Machine-learning estimates, not calculations

{"compound": "SiC", "space_group": "F-43m", "system": "Ca substituting C and migrating via a C vacancy with charge -2, 3C", "method": "surrogate HSE06", "migration enthalpy [eV]": 4.77}
{"compound": "anatase TiO2", "system": "single Sr atom replacing Ti in the first coordination shell of a vacancy on the Ti sublattice", "method": "ML-HSE06", "binding energy associated with Sr_Ti(-2) + v_Ti(0) → Sr_Ti–v_Ti(-2) [eV]": 0.86}
{"compound": "bixbyite In2O3", "system": "As at a site normally held by O next to the Cl-on-O substitution", "method": "ML-HSE06", "Fermi-level-dependent binding energy at the conduction band's bottom [eV]": 0.51}
{"compound": "zinc-blende CdTe", "system": "Cd vacancy in the first coordination shell of the Sc_Cd substitutional defect", "method": "ML-HSE06", "charge-conserving binding energy for Sc_Cd(+1) + v_Cd(-2) → Sc_Cd–v_Cd(-1) [eV]": 0.63}
{"compound": "ceria (CeO2)", "space_group": "Fm-3m", "system": "Te on O's site next to interstitial Co", "method": "estimated HSE06", "binding energy associated with Te_O(0) + Co_i(+2) → Te_O–Co_i(+2) [eV]": 0.5}
{"compound": "polar orthorhombic HfO2", "system": "substitutional Se on the O sublattice beside F replacing an O atom", "method": "ML-predicted HSE06", "remark": "shallow levels aren't counted", "transition level above valence band (+5/+3) [eV]": 0.87}
{"compound": "wurtzite GaN", "system": "P_N substitutional defect with substitutional Te on the N site as its nearest neighbour", "method": "ML-HSE06", "E_B (neutral) [eV]": 0.05}
{"compound": "silicon", "system": "complex of Au substituting for Si and an O_Si substitution", "method": "estimated HSE06", "Fermi-level-dependent binding energy at mid-gap [eV]": 2.07}
{"compound": "crystalline InGaZnO4, with Ga and Zn ordered in rows", "system": "one Si atom in place of a host Ga atom paired with the K_In substitutional defect at nearest-neighbour distance", "method": "ML-HSE06", "remark": "shallow levels aren't counted", "thermodynamic +1/0 level above the valence band [eV]": 0.64}
{"compound": "Al2O3", "space_group": "R-3c", "system": "mobile interstitial N with charge -1, corundum", "method": "ML-HSE06", "migration enthalpy [eV]": 1.95}
{"compound": "WS2", "system": "interstitial Li, q = +1, bulk 2H", "method": "ML-r2SCAN", "kinetic barrier to long-range diffusion [eV]": 0.6}
{"compound": "cubic BN", "system": "interstitial F atom in the first coordination shell of a single Li atom replacing B", "method": "surrogate HSE06", "energy released by the reaction Li_B(-1) + F_i(-1) → Li_B–F_i(-2) [eV]": 1.21}
{"compound": "litharge-type SnO", "system": "Zn replacing a Sn atom beside B on the Sn site", "method": "ML-HSE06", "complex binding energy, B_Sn(+1) + Zn_Sn(0) → B_Sn–Zn_Sn(+1) [eV]": 0.31}
{"compound": "zinc-blende GaP", "system": "O occupying one P site directly beside the K_Ga substitutional defect", "method": "surrogate HSE06", "remark": "shallow levels aren't counted", "ε(0/-1) − E_V [eV]": 0.49}
{"compound": "zinc-blende gallium antimonide", "space_group": "F-43m", "system": "Cu at an interstitial site adjacent to vanadium at an interstitial site", "method": "ML-predicted HSE06", "association energy (energy cost of separating the pair) for (Cu_{i}–vanadium_{i})^2+ from Cu_{i}^1+ + vanadium_{i}^1+ [eV]": 0.03}
{"compound": "wurtzite AlN", "space_group": "P63mc", "system": "nearest-neighbour configuration of Re on the Al sublattice and a single Cl atom replacing N", "method": "ML-predicted HSE06", "remark": "shallow levels aren't counted", "(+3/+2) level measured from the valence band maximum [eV]": 1.73}
{"compound": "monoclinic ZrO2", "system": "Ba in place of one Zr atom next to a Na atom at an interstitial site", "method": "surrogate HSE06", "reaction energy gain for Ba_Zr(-2) + Na_i(+1) → Ba_Zr–Na_i(-1) [eV]": 0.65}
{"compound": "HfZrO4", "space_group": "Pc", "system": "one K atom in place of a host Zr atom directly beside a single Zr atom replacing O, an ordered alloy", "method": "ML-estimated HSE06", "remark": "shallow levels aren't counted", "transition level for +1/-1 relative to the VBM [eV]": 3.71}
{"compound": "HfSiO4", "space_group": "I41/amd", "system": "Nb on Si's site next to interstitial N", "method": "ML-HSE06", "remark": "shallow levels aren't counted", "transition level above valence band (+2/+1) [eV]": 2.04}
{"compound": "wurtzite ZnO", "space_group": "P63mc", "system": "Na_Zn-Y_Zn complex", "method": "ML-predicted HSE06", "neutral-state association energy [eV]": 3.03}
{"compound": "zinc-blende InP", "system": "O on P's site next to Ta on In's site", "method": "estimated HSE06", "remark": "shallow levels aren't counted", "depth of the +3/+2 level below the CBM [eV]": 1.06}
{"compound": "alpha-quartz SiO2", "system": "Ga on Si's site next to Sn on Si's site", "method": "surrogate HSE06", "remark": "shallow levels aren't counted", "transition level for +1/0 relative to the VBM [eV]": 0.16}
{"compound": "germanium", "system": "sulfur substituting for germanium next to an extra, interstitial potassium atom", "method": "ML-predicted HSE06", "remark": "shallow levels aren't counted", "transition level above valence band (+1/0) [eV]": 0.74}
{"compound": "In0.5Ga0.5As, with In and Ga in alternate (001) planes (the real alloy is mostly random)", "system": "Al on Ga's site next to S on As's site", "method": "ML-predicted HSE06", "Fermi-level-dependent binding energy at mid-gap [eV]": 0.07}
{"compound": "bulk 2H-WSe2", "system": "diffusing Re interstitials, q = +1", "method": "ML-HSE06", "rate-limiting migration barrier [eV]": 1.62}
{"compound": "alpha-quartz GeO2", "space_group": "P3121", "system": "first-neighbour pair formed by the Be_Ge substitutional defect and a single Al atom replacing Ge", "method": "surrogate HSE06", "binding energy (positive if they attract) (Al_Ge(+1) + Be_Ge(+1) → Al_Ge–Be_Ge(+2)) [eV]": 1}
{"compound": "rutile SnO2", "space_group": "P42/mnm", "system": "Mo at a Sn site next to a Ta atom occupying a Sn site", "method": "ML-estimated HSE06", "remark": "shallow levels aren't counted", "E(+3/+2) − E_VBM [eV]": 1.71}
{"compound": "zinc-blende AlAs", "system": "Na_Al substitution beside N at an As site", "method": "ML-estimated HSE06", "remark": "shallow levels aren't counted", "-1/-2 level below the conduction band minimum [eV]": 1.32}
{"compound": "ZnS", "space_group": "F-43m", "system": "vanadium migration by the interstitial mechanism, zinc-blende, charge +1", "method": "ML-DFT-r2SCAN", "migration barrier [eV]": 1}
{"compound": "orthorhombic Si2N2O", "system": "In_Si-V_N complex", "method": "estimated HSE06", "energy released by the reaction In_Si(-1) + v_N(0) → In_Si–v_N(-1) [eV]": 1.55}
{"compound": "β-Si3N4", "system": "one Sn atom in place of a host Si atom directly beside substitutional Si on the N site", "method": "ML-predicted HSE06", "charge-neutral pair binding energy [eV]": 1.7}
{"compound": "hexagonal La2O3", "system": "Ta on interstitial sites in charge state +2", "method": "ML-estimated r2SCAN", "migration barrier [eV]": 1.72}